Estimated by a model fitted to DFT

crystal; system; theory; remark; transition level above valence band (-1/-2) [eV]
α-Al2O3; complex of La at a site normally held by Al and a single Lu atom replacing Al at nearest-neighbour separation; estimated HSE06; shallow levels aren't counted; 8.09